{"formula": "GdTaO4 (gadolinium tantalate)", "sg": "C2", "xc": "ML-DFT-r2SCAN", "stabilisation energy of the hole polaron [meV]": 304}
{"formula": "potassium thulium sulfide (KTmS2)", "sg": "R-3m", "xc": "ML-r2SCAN+rVV10 and r2SCAN", "stabilisation energy of the hole polaron [meV]": 81}
{"formula": "strontium bismuth scandium sulfide (Sr2BiScS5)", "sg": "Cmc21", "xc": "ML-r2SCAN+rVV10 and r2SCAN", "stabilisation energy of the hole polaron [meV]": 63}
{"formula": "SnSbGaS4", "sg": "P21", "xc": "ML-r2SCAN+rVV10 and r2SCAN", "stabilisation energy of the hole polaron [meV]": 49}